Estimated by a model fitted to DFT

ML-estimated r2SCAN+rVV10 run on Pnma AlO2H(100)/Fm-3m NaBr(110) interface finished: work of separation = 0.4 J/m²
ML-estimated r2SCAN+rVV10 run on I-42d CuGaS2(110) on Pm-3m LaAlO3(110) finished: work of separation = 1.3 J/m²
ML-estimated r2SCAN+rVV10 run on Ir(111) deposited on Ta-ended Ta2N(10−11) (ε-Fe2N structure) (remark: this method has passed no lab check, and failed one on pairs that react) finished: work of separation = 5.7 J/m²
ML-estimated r2SCAN+rVV10 run on Pd(001) deposited on W5Si3(101) (W5Si3 structure) (remark: this method has passed no lab check, and failed one on pairs that react) finished: work of separation = 4.5 J/m²
ML-estimated r2SCAN+rVV10 run on Cu3Au(111) deposited on OsO2(101) (rutile structure) (remark: this method has passed no lab check, and failed one on pairs that react) finished: work of separation = 1.9 J/m²
ML-estimated r2SCAN+rVV10 run on P63/mmc Mo2GaC(0001)/P63/mmc AlTi4N3(0001) interface finished: work of separation = 6.4 J/m²
ML-estimated r2SCAN+rVV10 run on Pm-3n V3Sn(100)/I4/mcm Nb5Si3(100) interface finished: work of separation = 4.2 J/m²
ML-estimated r2SCAN+rVV10 run on P6/mmm LaZn5(0001)/I4/mcm V5Si3(110) interface finished: work of separation = 3.4 J/m²